Machine-learning estimates, not calculations

{"compound": "LaMg2(111) grown on Cr(110)", "method": "surrogate r2SCAN+rVV10", "work of separation (WoS) [J m-2]": 2.51}
{"compound": "Nb(110) grown on TiB(001)", "method": "surrogate r2SCAN+rVV10", "work of separation (WoS) [J m-2]": 4.65}
{"compound": "AlPO4(10-10) grown on CsS(101)", "method": "surrogate r2SCAN+rVV10", "work of separation (WoS) [J m-2]": 0.46}
{"compound": "KH(110) grown on BaSnO3(110)", "method": "surrogate r2SCAN+rVV10", "work of separation (WoS) [J m-2]": 1.1}
{"compound": "Pbam Y4C5(010) on Fdd2 Y3Ge5(010)", "method": "surrogate r2SCAN+rVV10", "work of separation (WoS) [J m-2]": 1.82}
{"compound": "Pm-3m ZrRh3(110) on R-3m PtCoO2(0001)", "method": "surrogate r2SCAN+rVV10", "work of separation (WoS) [J m-2]": 5.34}
{"compound": "Im-3m Nb(110) on P63/mmc NiSb(10-10)", "method": "surrogate r2SCAN+rVV10", "work of separation (WoS) [J m-2]": 2.53}
{"compound": "Pm-3m YPt3(111) on F-43m AlAs(110)", "method": "surrogate r2SCAN+rVV10", "remark": "this method failed a lab check: work of separation", "work of separation (WoS) [J m-2]": 2.05}
{"compound": "P63/mmc Cr2AlC(0001) on P63mc BeO(0001)A", "method": "surrogate r2SCAN+rVV10", "remark": "this method failed a lab check: work of separation", "work of separation (WoS) [J m-2]": 2.49}
{"compound": "Pt2Si3(0001) grown on YGe(111)", "method": "surrogate r2SCAN+rVV10", "work of separation (WoS) [J m-2]": 2.27}
{"compound": "Li(110) grown on La2BiO2(103)", "method": "surrogate r2SCAN+rVV10", "work of separation (WoS) [J m-2]": 1.1}
{"compound": "Pna21 ZnSiN2(010) on Pm-3m KMgF3(110)", "method": "surrogate r2SCAN+rVV10", "work of separation (WoS) [J m-2]": 0.82}